Surrogate-model predictions for materials that may not exist (not first-principles results).

With ML-r2SCAN, we obtain for Ag1 Fe1 Mg2 Rh4 in P4/mmm a plasma frequency ω$_p$ of 4.76 eV.
With ML-r2SCAN, we obtain for CaNi3Se4 in C2/m an average linear thermal expansion coefficient at room temperature of 14.3 10⁻⁶/K.